Properties predicted by machine learning for real and hypothetical materials (not first-principles results):

- Na3VO(CO3)(O2)2(010) surface (space group Cm, monoclinic): ML-DFT (r2SCAN) estimated surface bandgap E_g 2.40 eV
- CrMgAl2 (space group P4/mmm, tetragonal): ML-DFT (r2SCAN) smallest eigenvalue of the unscreened plasma frequency tensor 4.65 eV